Ni2Cu7As6O24 (space group P-1) by ML-r²SCAN => electron effective mass 14 m_e
(110) CoAl7Be2O14 surface (space group C2/c), from the bulk band edges by ML-HSE06 => VBM depth below vacuum 7.8 eV
(001) Cs2SiS3 surface (space group C2/m) by ML-r²SCAN+rVV10 => surface energy 0.2 J/m^2
GaAs/InxAl1−xP (x = 0.75) interface, strained to AlAs (001) by ML-HSE06 + spin-orbit coupling (remark: this method failed a lab check) => valence-band edge of the first layer above that of the second layer 0.5 eV
(100) Tl4Si4S13 surface (space group Pbam) by ML-r²SCAN+rVV10 => surface energy 0.2 J/m^2
In (indium) (space group P6_3/mmc), zirconium dissolved at low concentration by ML-r²SCAN => solution energy relative to the elemental solute -0.2 eV
β-In0.5Ga1.5O3/β-In0.25Ga1.75O3 on β-Ga2O3(001) by an ML model of a dielectric-dependent hybrid + spin-orbit coupling (remark: this method failed a lab check) => conduction-band edge of the second layer above that of the first layer 0.2 eV
ZrF4 (zirconium fluoride) (space group P2_1/c), Ni atom occupying a Zr lattice site (Ni_Zr), optimal growth conditions for forming the defect by ML-r²SCAN with HSE06 band edges (remark: further charges may be stable) => defect formation energy with E_F halfway between the VBM and CBM 0.7 eV
Ta5Al3Ti (space group P63/mcm) by ML-LDA => compression modulus 185 GPa
PdGa5 on α-Ga2O3(0001) by ML-r²SCAN with HSE06 band edges (remark: this method failed a lab check) => Schottky barrier Φ_n 1.0 eV
SrGe3Rh2 (space group P6/mmm) by ML-r²SCAN => G-modulus 44 GPa
Ti2GaSnC (space group R3m) by ML-r²SCAN => Drude plasma energy ħΩ_p 4.4 eV
CsSrBiF4Cl2 (space group P-4m2) by ML-HSE06 => estimated band gap 5.2 eV
a-S0.47Ge0.36Zn0.17 by ML-r²SCAN with HSE06's shift (remark: a learned potential made the glass; this method failed a lab check) => estimated Tauc gap 1.3 eV
Pbam Ti9Se2(010) on I41/amd NbBO4(110) by ML-r²SCAN+rVV10 (remark: this method failed a lab check) => work of separation W_sep 2.3 J/m^2
Pbcm CaNb2O4(011) on Pnma Bi2S3(100) by ML-r²SCAN+rVV10 with HSE06 band edges => valence-band edge of the film above that of the substrate 1.6 eV
Nb5Si3 on Ge(111) by ML-r²SCAN => specific interfacial energy 1.2 J/m^2
(211) Zr2MnCa2O7 surface (space group P-42_1m) by ML-r²SCAN => surface energy 1.2 J/m^2
(011) Zr3BC surface (space group Cmcm) by ML-r²SCAN => E_vac − E_F 3.6 eV
Nb3TiO6 (space group R-3), N atom occupying an O lattice site (N_O), optimal growth conditions for forming the defect by ML-r²SCAN with HSE06 band edges (remark: further charges may be stable) => defect formation energy with E_F halfway between the VBM and CBM 0.9 eV
CuRhGe (space group P-6m2) by ML-PBEsol => ρ(300 K) 13 uOhm cm
MgSb2O6 (space group P42/mnm) by ML-HSE06 => optical permittivity ε_opt 3.7
InAs1−xPx (x = 0.8125)/In0.375Al0.625As0.8125P0.1875 interface, strained to GaSb (001) by ML-HSE06 + spin-orbit coupling (remark: this method failed a lab check) => conduction-band edge of the second layer above that of the first layer 0.5 eV
(0001) Ni28ScLa6Ca surface (space group P3) by ML-r²SCAN => surface energy 1.3 J/m^2